Approximate values: calculated results with some random noise added.

Entry for Pt migration by the interstitial mechanism in Al2O3 (R-3c, corundum, charge +2, unpaired electrons: 2) (remark: If the spin changes on the way, to 0 unpaired electrons, the barrier in r2SCAN could be as low as 1.50 eV; If the spin changes on the way, to 0 unpaired electrons, the barrier in HSE06 could be as low as 1.47 eV): approximate HSE06 migration barrier (in all three dimensions) = about 2.0 eV.
Using approximate HSE06, we find that the migration barrier (along [0 0 1]) for interstitial Br diffusion in zircon-type hafnium silicate (singly positive) is about 0.5 eV.
Entry for interstitial As diffusion in bixbyite scandium oxide (singly negative): approximate HSE06 migration barrier (in all three dimensions) = about 1.3 eV.
Approximate HSE06 | Ta migration by the interstitial mechanism in BeO (P63mc, wurtzite, charge +2, unpaired electrons: 1) | migration barrier (within the (0 0 1) plane) | about 1.62 eV
For vacancy-mediated Sn diffusion on the Ga sublattice in β-gallium oxide (doubly negative) (remark: r2SCAN's barrier changed by -0.33 eV from the smaller supercell to the larger, so it may not be converged in the cell's size), the migration barrier (along [0 1 0]) expected from approximate HSE06 is about 3.6 eV.
Approximate r2SCAN | interstitial Cl diffusion in orthorhombic disilicon dinitride oxide (singly positive) | migration barrier (along [0 0 1]) | 1.18 eV
If approximate HSE06 is used for Ta migration by the vacancy mechanism in GeO2 (P42/mnm, rutile, on Ge's site, paired with a vacancy of Ge, charge -3), the resulting migration barrier (along [0 0 1]) is about 3.96 eV.
For vacancy-mediated F diffusion on the O sublattice in bixbyite indium oxide (triply positive) (remark: The guest and the vacancy have formal charges of one sign, so they may repel, and be kept together only by the definition), the migration barrier (in all three dimensions) expected from approximate r2SCAN is about 1.34 eV.
Property: migration barrier (along [0 0 1]); system: interstitial Al diffusion in zircon-type hafnium silicate (triply positive); approximate r2SCAN value: 0.7 eV.
With approximate HSE06, the migration barrier (along [1 0 -1]) for Zn migration by the interstitial mechanism in C (Fd-3m, diamond-cubic, charge 0) (remark: At the lowest form the closed shell isn't the lowest electronic state; In r2SCAN, at the lowest form, the triplet lies only -0.04 eV from the closed shell before it relaxes, and no path was calculated in it) is about 2.0 eV.
With the approximate r2SCAN functional, the migration barrier (in all three dimensions) for interstitial Ag diffusion in magnesium oxide (singly positive) works out to 0.13 eV.
With the approximate r2SCAN functional, the migration barrier (along [0 1 0]) for interstitial As diffusion in ordered crystalline IGZO (triply positive) works out to about 1.72 eV.
With approximate HSE06, the migration barrier (in all three dimensions) for vacancy-mediated In diffusion on the Ca sublattice in fluorite-type calcium fluoride (singly negative) is 2.5 eV.
Turning to interstitial Fe diffusion in bulk 2H-tungsten disulfide (net charge 0, unpaired electrons: 2), the approximate HSE06 migration barrier (within the (0 0 1) plane) amounts to 0.4 eV.
The approximate HSE06 migration barrier (along [1 0 0]) for interstitial K diffusion in polar orthorhombic hafnium oxide (singly positive) is 2.15 eV.
